Estimates, from a fitted model

For each compound: ML-estimated bandgap [eV]; ML-estimated Debye temperature [K]
Ta2NiS6: 0.56, 261
cesium yttrium beryllium sulfide CsYBeS3: 3.5, 254
La0.75Nd0.25MnO2: 1.8, 359
tetragonal zinc silver tin oxide ZnAg2SnO4 (I-4): 1.7, 216
TlPt2S2.76Se0.24: 1.2, 163
cerium sulfide Ce2S5: 1.9, 296
Ba3GaTe4Br: 1.9, 161
cesium rubidium gallium sulfide Cs0.5Rb0.5GaS2: 3.8, 201
Bi6S0.97P0.03O12 (R-3): 3.2, 217
cesium potassium gold chloride Cs2KAuCl6: 1.9, 138
Na3AlCoPO7: 3.4, 484
Rb2GeH6: 3.2, 224
Cu0.85Au0.15Zn2InSe4: 1.3, 240
monoclinic BaGa4Se6.99S0.01 (Pc): 2.7, 223
aluminum gallium palladium selenide Al2Ga2PdSe8: 2.1, 231
zirconium platinum selenide ZrPt2Se4: 0.73, 202
FeEr(WO3)3: 1.0, 400
NiTeS3: 1.0, 265
P2Zn0.6Pd2.4S8: 1.9, 212
SbRuS: 1.0, 420
Na0.98La0.02Sn intermetallic: 0.66, 194
SrTm6Ge7O24: 5.3, 431
cesium tin phosphide Cs2SnP2: 1.7, 148
lutetium silver oxide LuAgO3: 1.8, 352
monoclinic Ba2Bi0.9As1.1Se5 (P21): 1.2, 188
Nd0.2Gd0.8P5O14: 7.1, 439
aluminum indium tin nitride Al2In0.9Sn0.1N3: 3.4, 638
Cs1.95Rb0.05KEuCl6: 3.1, 154
beryllium mercury sulfide Be3HgS4: 3.3, 380
Ba2CuO2Cl2: 2.1, 263
rhombohedral Bi2Te2.82O0.18 (R-3m): 0.21, 158
Cl0.05I0.95S1.9: 2.1, 138